Estimates, from a fitted model

Columns: ML-estimated thermal conductivity [W/mK]; ML-estimated Debye temperature [K]
manganese copper bismuth selenide (Mn2CuBiSe) 3.15, 190
Mg2PI 2.68, 280
magnesium tin arsenide (MgSnAs2) 5.6, 270
silver gallium bismuth selenide (Ag3Ga4Bi3Se12) 0.51, 180
Ce3N4 4.56, 370
Tb1.8Er0.2GeB2O8 3.46, 550
Mg2Ge0.7Si0.3 3.88, 500
LaInS3 1.16, 280
Sr0.6Ca0.4Si2 14.6, 390
samarium cobalt antimonide (SmCoSb) 2.30, 270
OSeSrV 3.14, 310
cesium iron sulfide (Cs3Fe2S4) 1.46, 170
La3NbS7 0.79, 290
CaCu2Sb2 [P-3m1] 22.9, 230
SnPbSe0.8S1.2 0.453, 190
zinc iron arsenide (ZnFe2As) 7.7, 320
Si3NiAs4 7.3, 390
TbCeO3 [Pnma] 2.54, 380
RbEr(CO3)2 1.67, 330
Cu0.68Ag0.3InTe1.8S0.2 1.11, 180
ScBTe3 2.31, 200
tungsten molybdenum carbide (W0.9Mo0.1C1.007) 89, 670
CoSe0.9S0.1 4.04, 290
gadolinium nickel oxide (Gd1.99Ni0.01O3) 4.67, 370